At the ML-r2SCAN with hybrid band edges level, the interface between a-Si₀.₆P₀.₄O₂.₂ and monolayer MoSe₂ (remark: a learned potential made the glass; this method failed a lab check) shows a ΔEc (insulator relative to the semiconductor) of 2.4 eV.
According to ML-r2SCAN with hybrid band edges, the interface between a-Ge₀.₉Sc₀.₁O₁.₄₂N₀.₃₅ and GaN (remark: a learned potential made the glass; this method failed a lab check) has a ΔEc (insulator relative to the semiconductor) of 0.8 eV.
According to ML-r2SCAN with hybrid band edges, the interface between a-Lu₀.₆Al₀.₄O₁.₅ and 4H-SiC (remark: a learned potential made the glass; this method failed a lab check) has a ΔEc (insulator relative to the semiconductor) of 0.6 eV.
According to ML-r2SCAN with hybrid band edges, the interface between a-LaO₀.₉₁N₀.₃₉ and Ga₂AsP (remark: a learned potential made the glass; this method failed a lab check) has a ΔEc (insulator relative to the semiconductor) of 0.5 eV.
At the ML-r2SCAN with hybrid band edges level, the interface between a-Zr₀.₇Nb₀.₃O₁.₃₁N₀.₅₆ and monolayer WS₂ (remark: a learned potential made the glass; this method failed a lab check) shows a ΔEc (insulator relative to the semiconductor) of 0.4 eV.
At the ML-r2SCAN with hybrid band edges level, the interface between a-Hf₀.₇B₀.₃O₁.₈₅ and Si₃Ge (remark: a learned potential made the glass; this method failed a lab check) shows a ΔEc (insulator relative to the semiconductor) of 2.0 eV.
According to ML-r2SCAN with hybrid band edges, the interface between a-Ga₀.₉Tm₀.₁O₁.₅ and 4H-SiC (remark: a learned potential made the glass; this method failed a lab check; 4f levels left out) has a ΔEc (insulator relative to the semiconductor) of -0.9 eV.
According to ML-r2SCAN with hybrid band edges, amorphous Sn0.8Nb0.2O2.1 on GaN (remark: a learned potential made the glass; this method failed a lab check) has a ΔEc (insulator relative to the semiconductor) of -0.6 eV.
According to ML-r2SCAN with hybrid band edges, the interface between a-BaO and monolayer WS₂ (remark: a learned potential made the glass; this method failed a lab check) has a ΔEc (insulator relative to the semiconductor) of 2.4 eV.
At the ML-r2SCAN with hybrid band edges level, the interface between a-P₀.₇Ga₀.₃O₂.₂ and Si₃Ge (remark: a learned potential made the glass; this method failed a lab check) shows a ΔEc (insulator relative to the semiconductor) of 3.0 eV.
At the ML-r2SCAN with hybrid band edges level, amorphous Ga0.7Pr0.3O1.5 on InGaAs2 (remark: a learned potential made the glass; this method failed a lab check; 4f levels left out) shows a ΔEc (insulator relative to the semiconductor) of 1.5 eV.
According to ML-r2SCAN with hybrid band edges, the interface between a-Ta₀.₈Si₀.₂O₂.₄ and Si (remark: a learned potential made the glass; this method failed a lab check) has a ΔEc (insulator relative to the semiconductor) of 0.7 eV.
According to ML-r2SCAN with hybrid band edges, the interface between a-Al₀.₅Sc₀.₅O₁.₂₉N₀.₁₄ and InGaAs₂ (remark: a learned potential made the glass; this method failed a lab check) has a ΔEc (insulator relative to the semiconductor) of 2.9 eV.
At the ML-r2SCAN with hybrid band edges level, the interface between a-Mg₀.₇Si₀.₃O₀.₉₅N₀.₂₄ and Ge (remark: a learned potential made the glass; this method failed a lab check) shows a ΔEc (insulator relative to the semiconductor) of 2.6 eV.
According to ML-r2SCAN with hybrid band edges, the interface between a-Si₀.₈Hf₀.₂O₁.₂₂N₀.₅₂ and monolayer MoTe₂ (remark: a learned potential made the glass; this method failed a lab check) has a ΔEc (insulator relative to the semiconductor) of 1.8 eV.
According to ML-r2SCAN with hybrid band edges, amorphous Al0.8Ca0.2O1.4 on SiGe (remark: a learned potential made the glass; this method failed a lab check) has a ΔEc (insulator relative to the semiconductor) of 2.2 eV.
At the ML-r2SCAN with hybrid band edges level, the interface between a-Tm₀.₇Y₀.₃O₁.₅ and GaN (remark: a learned potential made the glass; this method failed a lab check; 4f levels left out) shows a ΔEc (insulator relative to the semiconductor) of 1.4 eV.
At the ML-r2SCAN with hybrid band edges level, amorphous Sc0.6Al0.4O1.5 on monolayer WS2 (remark: a learned potential made the glass; this method failed a lab check) shows a ΔEc (insulator relative to the semiconductor) of 2.3 eV.
According to ML-r2SCAN with hybrid band edges, the interface between a-B₀.₈Si₀.₂O₁.₆ and Si (remark: a learned potential made the glass; this method failed a lab check) has a ΔEc (insulator relative to the semiconductor) of 3.6 eV.
According to ML-r2SCAN with hybrid band edges, the interface between a-Ga₀.₉La₀.₁O₁.₅ and monolayer MoS₂ (remark: a learned potential made the glass; this method failed a lab check) has a ΔEc (insulator relative to the semiconductor) of 0.7 eV.
According to ML-r2SCAN with hybrid band edges, the interface between a-Y₀.₇Zr₀.₃O₁.₆₅ and monolayer MoS₂ (remark: a learned potential made the glass; this method failed a lab check) has a ΔEc (insulator relative to the semiconductor) of 3.3 eV.
According to ML-r2SCAN with hybrid band edges, the interface between a-Hf₀.₅Zr₀.₅O₁.₄₅N₀.₃₆ and GaN (remark: a learned potential made the glass; this method failed a lab check) has a ΔEc (insulator relative to the semiconductor) of 1.0 eV.
According to ML-r2SCAN with hybrid band edges, amorphous HfO2 on GaSb (remark: a learned potential made the glass; this method failed a lab check) has a ΔEc (insulator relative to the semiconductor) of 2.3 eV.
According to ML-r2SCAN with hybrid band edges, the interface between a-Lu₀.₈Hf₀.₂O₁.₆ and 4H-SiC (remark: a learned potential made the glass; this method failed a lab check) has a ΔEc (insulator relative to the semiconductor) of 0.2 eV.
At the ML-r2SCAN with hybrid band edges level, the interface between a-Pr₀.₆Sc₀.₄O₁.₅ and GaSb (remark: a learned potential made the glass; this method failed a lab check; 4f levels left out) shows a ΔEc (insulator relative to the semiconductor) of 2.2 eV.
According to ML-r2SCAN with hybrid band edges, amorphous Hf0.8Ti0.2O2 on Si (remark: a learned potential made the glass; this method failed a lab check) has a ΔEc (insulator relative to the semiconductor) of 1.0 eV.
According to ML-r2SCAN with hybrid band edges, the interface between a-Ta₀.₉Al₀.₁O₂.₄ and monolayer WS₂ (remark: a learned potential made the glass; this method failed a lab check) has a ΔEc (insulator relative to the semiconductor) of 0.7 eV.
At the ML-r2SCAN with hybrid band edges level, amorphous Ta0.7La0.3O1.34N0.57 on GaN (remark: a learned potential made the glass; this method failed a lab check) shows a ΔEc (insulator relative to the semiconductor) of 0.9 eV.
At the ML-r2SCAN with hybrid band edges level, the interface between a-Ti₀.₆Hf₀.₄O₁.₇₁N₀.₁₉ and SiGe (remark: a learned potential made the glass; this method failed a lab check) shows a ΔEc (insulator relative to the semiconductor) of 0.7 eV.
According to ML-r2SCAN with hybrid band edges, amorphous Nb0.6Al0.4O2.1 on Ge (remark: a learned potential made the glass; this method failed a lab check) has a ΔEc (insulator relative to the semiconductor) of 1.5 eV.
According to ML-r2SCAN with hybrid band edges, the interface between a-Zr₀.₉Ga₀.₁O₁.₉₅ and monolayer MoS₂ (remark: a learned potential made the glass; this method failed a lab check) has a ΔEc (insulator relative to the semiconductor) of 1.8 eV.
At the ML-r2SCAN with hybrid band edges level, amorphous Ga0.8Sr0.2O1.4 on Si (remark: a learned potential made the glass; this method failed a lab check) shows a ΔEc (insulator relative to the semiconductor) of -0.1 eV.